Within ML-r2SCAN, CaGa2IrSi (I-4m2, #119) is found to have a spectral reflectance R(λ) at 450 nm of 46.4 %. the Sr-Zn-Ga-Ir compound SrZnGaIr2 (Imm2, #44) was studied in ML-r2SCAN, where its spectral reflectance R(λ) at 450 nm equals 51.0 %. the Zn-Ga compound Zn5Ga4 (I4/mmm, #139) was studied in ML-r2SCAN, where its spectral reflectance R(λ) at 450 nm equals 88.1 %. Within ML-r2SCAN, Ca4ScNb3C8 (R-3m) is found to have a spectral reflectance R(λ) at 450 nm of 35.1 %. Within ML-r2SCAN, Nb5In2P (I4/mcm) is found to have a spectral reflectance R(λ) at 450 nm of 51.4 %. the Ba-Sr-Y-Ni compound BaSr2YNi (P4/mmm, #123) was studied in ML-r2SCAN, where its spectral reflectance R(λ) at 450 nm equals 52.1 %. Within ML-r2SCAN, Cu2Ni8Ag6Pd3Pt3 (P4/mmm) is found to have a spectral reflectance R(λ) at 450 nm of 58.3 %. Within ML-r2SCAN, the Y-Ru-Mg-Pd compound Y2Ru3MgPd4 (P-4m2, #115) is found to have a spectral reflectance R(λ) at 450 nm of 56.4 %. the Ba-Sc-Sn compound BaSc2Sn2 (Cmcm, #63) was studied in ML-r2SCAN, where its spectral reflectance R(λ) at 450 nm equals 43.9 %. MnSi (P213) was studied in ML-r2SCAN, where its spectral reflectance R(λ) at 450 nm equals 46.0 %. B8Bi2HgN8 (R-3m, #166) was studied in ML-r2SCAN, where its spectral reflectance R(λ) at 450 nm equals 25.6 %. Al4Mn3Pd3ScY2 (P1, #1) was studied in ML-r2SCAN, where its spectral reflectance R(λ) at 450 nm equals 48.1 %.